Estimated by a model fitted to DFT

crystal	space group	case	theory	remark	result
zinc-blende GaAs	F-43m	interstitial H in the first coordination shell of one Co atom in an interstitial position	surrogate HSE06	-	binding energy when E_F lies at mid-gap 0.4 eV
C	-	-1 state of Te_C bound to a nearest-neighbour C vacancy, diamond-cubic	ML-estimated HSE06	-	migration enthalpy 10.15 eV
h-BN	P63/mmc	1NN complex of a single Cu interstitial with substitutional F on the N site	ML-predicted HSE06	-	fixed-charge binding energy for F_N(0) + Cu_i(-1) → F_N–Cu_i(-1) 3.16 eV
anatase (TiO2)	-	Ba on Ti's site next to P on O's site	estimated HSE06	shallow levels aren't counted	-1/-3 ionization level above the VBM 3.06 eV
α-quartz SiO2	-	Ca_Si-S_O complex	estimated HSE06	shallow levels aren't counted	-1/-2 level relative to the VBM 4.55 eV
3C-SiC	-	complex of interstitial Mn and one Ga atom in place of a host C atom at nearest-neighbour separation	ML-predicted HSE06	-	stabilization energy of the pair in Ga_C(0) + Mn_i(+2) → Ga_C–Mn_i(+2) 1.59 eV
MoS2	P63/mmc	W in interstitial configuration with charge 0, bulk 2H	surrogate HSE06	-	hopping barrier for long-range diffusion 1.43 eV
Si2N2O	Cmc21	interstitial C atom with charge 0, orthorhombic	ML-predicted HSE06	-	migration energy 1.96 eV
wurtzite ZnO	-	single Mg atom replacing Zn and Hf substituting for Zn on neighbouring sites	ML-estimated HSE06	-	complex binding energy, Hf_Zn(+2) + Mg_Zn(0) → Hf_Zn–Mg_Zn(+2) 0.02 eV
Hf0.5Zr0.5O2 in hafnia's polar orthorhombic form, with Hf and Zr in alternate (001) planes	-	F on O's site next to Fe on Hf's site	estimated HSE06	-	binding energy (positive if they attract) (F_O(+1) + Fe_Hf(-2) → F_O–Fe_Hf(-1)) 0.65 eV
β-Ga2O3	-	Sn at a site normally held by Ga with the Sb_Ga substitutional defect as its nearest neighbour	ML-HSE06	-	binding energy, neutral complex from neutral partners 0.02 eV
cubic AlAs	-	pair made of Na incorporated on the Al sublattice and interstitial vanadium	ML-HSE06	shallow levels aren't counted	(+/0) level's depth below the conduction band minimum 1.8 eV
fluorite CaF2	-	vacancy-mediated Y_Ca (V_Ca partner) with charge -1	surrogate r2SCAN	-	diffusion barrier 2.77 eV
monoclinic HfO2	P21/c	one Ti atom in place of a host Hf atom paired with W on the Hf sublattice at nearest-neighbour distance	ML-estimated HSE06	-	binding energy (positive if they attract) (Ti_Hf(0) + W_Hf(0) → Ti_Hf–W_Hf(0)) 0.12 eV
wurtzite GaN	-	nearest-neighbor pair of Y in place of one Ga atom and Ba on the Ga site	estimated HSE06	shallow levels aren't counted	position of the 0/-1 level above the VBM 1.06 eV
zincblende gallium(III) phosphide	-	interstitial vanadium diffusion, charge state +2	surrogate DFT (r2SCAN)	-	migration barrier 1.48 eV
rhombohedral LaAlO3	R-3c	Ge on Al's site next to interstitial Cu	ML-predicted HSE06	shallow levels aren't counted	+3/+2 level, VBM-referenced 2.01 eV
quartz-type GeO2	-	nearest-neighbour configuration of Ti occupying one Ge site and a single Te atom replacing O	ML-estimated HSE06	shallow levels aren't counted	transition level for +2/+1 relative to the VBM 1.58 eV
β-Si3N4	-	As on N's site next to Sb on Si's site	estimated HSE06	-	binding energy of the neutral pair 0.92 eV
zinc-blende CdTe	-	Re in interstitial configuration with charge +1	estimated r2SCAN	-	diffusion barrier 0.7 eV
wurtzite AlN	-	first-neighbour pair formed by a single Re atom replacing Al and S substituting for N	ML-predicted HSE06	shallow levels aren't counted	+3/+2 level relative to the VBM 1.35 eV
bixbyite Sc2O3	-	S at a site normally held by O next to a single Ta atom replacing Sc	ML-HSE06	shallow levels aren't counted	transition level for +1/0 relative to the VBM 4.58 eV
monoclinic ZrO2	-	nearest-neighbor pair of a Cu interstitial and Zn substituting for Zr	estimated HSE06	shallow levels aren't counted	ε(-1/-3) above the valence band maximum 5.02 eV
θ-Al2O3	C2/m	first-neighbour pair formed by the Mg_Al substitutional defect and C occupying one O site	ML-HSE06	-	binding energy associated with C_O(+4) + Mg_Al(0) → C_O–Mg_Al(+4) 2.99 eV
bixbyite Y2O3	-	substitutional P on the Y sublattice paired with a Ta atom occupying an Y site	ML-predicted HSE06	-	binding energy (positive if they attract) (P_Y(-2) + Ta_Y(-1) → P_Y–Ta_Y(-3)) 1.56 eV
InP	F-43m	interstitial Sr atoms in charge state +2, zinc-blende	ML-predicted r2SCAN	-	migration barrier 1.42 eV